ML estimates for real and hypothetical materials (not calculations).

crystal & space group & system & method & remark & result \\
\hline
monolayer BiOCl on a Pt(100) electrode & - & - & ML-r2SCAN+rVV10 & - & ideal work of separation (unrelaxed) 0.65 J/m² \\
CsBe$_2$GaF$_8$ & R$\bar{3}$m, #166 & (01$\bar{1}$2) face, from the bulk band edges & ML-DFT-r2SCAN & - & ionization energy 10.02 eV \\
CoGe & P213 & Co and Ge on each other's sites, charge: 0 & ML-DFT-r2SCAN & - & ΔE for site exchange of a nearby atom pair 2.77 eV \\
CuHgBe$_2$GaTe$_5$ & C222$_1$, #20 & Cl interstitial (Cl$_{i}$) & an ML model of the study of a defect (r2SCAN+rVV10, against HSE06's band edges) & further charges may be stable & defect formation energy at mid-gap under the most favorable growth conditions 2.38 eV \\
TeLaO$_x$ glass (Te:La = 73:27) & - & - & ML-r2SCAN+rVV10 & a learned potential made the glass & energy of formation from the elements -1.80 eV per atom \\
cubic TiNiSn(110) covered by cubic PbSe(100), lattice match 2 & - & - & ML-r2SCAN+rVV10 with HSE06 band edges & - & hole barrier from the film into the substrate -0.07 eV \\
tetragonal SrTiN$_2$(001)/orthorhombic BaSiN$_2$(010) stack & - & - & ML-r2SCAN+rVV10 & this method failed a lab check & work of separation W$_{sep}$ 0.67 J/m² \\
CsSi2N12 & P6/m & - & ML-r2SCAN, quasi-harmonic to first order & - & α$_V$/3 at room temperature (r2SCAN) 23.8 10⁻⁶/K \\